glassy Te91Ba9 by ML-r²SCAN with HSE06's shift (remark: a learned potential made the glass; this method failed a lab check) => estimated Tauc gap 0.63 eV
amorphous Mg72Ta28 oxide by ML-r²SCAN with HSE06's shift (remark: a learned potential made the glass; this method failed a lab check) => estimated Tauc gap 5.05 eV
amorphous Sn40Si28Hf24In8 oxide by ML-r²SCAN with HSE06's shift (remark: a learned potential made the glass; this method failed a lab check) => estimated Tauc gap 3.69 eV
glassy WO3–TiO2–Y2O3 (57.1 mol% WO3, 37 mol% TiO2, 5.8 mol% Y2O3) by ML-r²SCAN with HSE06's shift (remark: a learned potential made the glass; this method failed a lab check) => estimated Tauc gap 4.09 eV